# Estimates from a network trained on simulations for materials that may not exist

compound; space group; case; method; result
scandium palladium arsenide ScPd3As; I4mm, no. 107; (001) slab; ML-r2SCAN; adsorption energy E_ads of H at the r2SCAN level -0.43 eV
KGdCu2S2; P-3m1; (11-20) surface; ML-RPBE; S adsorption energy (RPBE) -1.36 eV
Rh-Ag compound Rh7Ag; Pmmm, no. 47; (010) slab; an ML model of the study of adsorption in HSE06 (starting from r2SCAN's structures); HSE06 ΔE_ads(S) -2.20 eV
hafnium zirconium nitride HfZrN2; R-3m, no. 166; (10-14) slab; ML-RPBE; O adsorption energy (RPBE) -0.92 eV
V2Ru3Pt3; P2/c; (100) surface; an ML model of the study of adsorption in HSE06+D4 (starting from r2SCAN's structures); E_ads(O) from HSE06+D4 -0.65 eV
Nb-Co-Al compound Nb8Co2Al9; P-6m2, no. 187; (0001) slab; ML-RPBE; H adsorption energy (RPBE) -0.74 eV
In3SbSe6; P21/m, no. 11; (102) slab; an ML model of the study of adsorption in HSE06 (starting from r2SCAN's structures); CO adsorption energy (HSE06) -0.11 eV
Cu15Co4; I-43d; (111) surface; ML-r2SCAN; r²SCAN adsorption energy of NH3 -0.91 eV
Ba-Ca-Mg-Al compound BaCaMgAl; F-43m, no. 216; (210) slab; ML-r2SCAN; adsorption energy E_ads of H at the r2SCAN level -0.68 eV
BaSiN2; Cmce, no. 64; (010) slab; ML-RPBE; CO adsorption energy (RPBE) -0.49 eV
Cu-In-Al compound Cu15InAl4; P4/mmm, no. 123; (102) slab; ML-RPBE; O adsorption energy (RPBE) -0.18 eV
Co-Nb-Zn compound Co2NbZn; Fm-3m, no. 225; (110) slab; ML-RPBE; CO adsorption energy (RPBE) -1.87 eV
sodium titanium niobium oxide Na3Ti3NbO10; Cc, no. 9; (010) slab; ML-RPBE; H adsorption energy (RPBE) 0.13 eV
gallium chromium sulfide GaCrS3; P31c, no. 159; (0001) slab; ML-RPBE; O adsorption energy (RPBE) 2.63 eV
In3Sn2Bi2; Immm; (011) surface; ML-RPBE; H adsorption energy (RPBE) 0.50 eV
Lu-Pd-Cu compound LuPdCu; Cmcm, no. 63; (130) slab; an ML model of the study of adsorption in HSE06 (starting from r2SCAN's structures); HSE06 ΔE_ads(Cl) -2.38 eV
NiCo3S4; R-3m; (01-18) surface; ML-RPBE; O adsorption energy (RPBE) 1.30 eV
Cu2TeS; Cm; (010) surface; ML-r2SCAN; adsorption energy E_ads of H at the r2SCAN level -0.23 eV
La11In9IrPt3; Cm; (100) surface; ML-RPBE; C adsorption energy (RPBE) 2.45 eV
Y8ScZn4Si12Pd6; C2, no. 5; (001) slab; an ML model of the study of adsorption in HSE06 (starting from r2SCAN's structures); HSE06 ΔE_ads(N) -0.83 eV
titanium niobium iron telluride TiNb3Fe4Te4; F-43m, no. 216; (210) slab; ML-r2SCAN; adsorption energy E_ads of H at the r2SCAN level -1.03 eV
Th-U-Al-Ni compound Th2UAl3Ni3; Pc, no. 7; (010) slab; ML-RPBE; N adsorption energy (RPBE) -1.94 eV
In2SnTe; I-42d; (110) surface; ML-r2SCAN; r²SCAN adsorption energy of OOH 3.46 eV
Ba2YTaO6; Fm-3m; (100) surface; ML-RPBE; H adsorption energy (RPBE) 0.81 eV